| Formula | Symmetry | Functional | Interband contribution to ε_2 at 2 eV |
|---|---|---|---|
| CoNiAgIn | F-43m, No. 216 | ML-r2SCAN | 15 |
| AuSnP2 | C2/m | ML-r2SCAN | 16 |
| NiGaCuSn | F-43m, No. 216 | ML-r2SCAN | 27 |
| HfMnZn₂ | P-3m1, No. 164 | ML-r2SCAN | 20 |
| Nb₅Ir₆Al | Immm, No. 71 | ML-r2SCAN | 32 |
| CaLaCoPd | Amm2, No. 38 | ML-r2SCAN | 19 |
| NbPdAu2 | P4/mmm | ML-r2SCAN | 18 |
| Ti₂Mn₃Cu₄ | C2/m, No. 12 | ML-r2SCAN | 22 |
| GdPd₂Au₄ | I4/mmm, No. 139 | ML-r2SCAN | 16 |
| TaMo2Rh | P42/mmc | ML-r2SCAN | 37 |
| Nb₅Rh₄Mg | P4/mmm, No. 123 | ML-r2SCAN | 29 |
| Mo₅Al | C2/m, No. 12 | ML-r2SCAN | 34 |
| Ca₂Ru₂Zn₃ | C2/m, No. 12 | ML-r2SCAN | 17 |
| La₂Pt₂GaSn₃ | Cm, No. 8 | ML-r2SCAN | 19 |
| Zn₅In | Amm2, No. 38 | ML-r2SCAN | 39 |
| Sc₃P₂ | Pnma, No. 62 | ML-r²SCAN+rVV10 | 7 |